1. In4C (P-3): ML-r2SCAN, from the Fermi surface mean plasma frequency 5.41 eV
2. Be3Rh (Cmcm): ML-r2SCAN plasma frequency 5.47 eV
3. CaCr3Te4 (Pm-3m): ML-r2SCAN+rVV10 plasma frequency 2.68 eV
4. AlZnRuFe (F-43m, No. 216): ML-r2SCAN plasma frequency 3.91 eV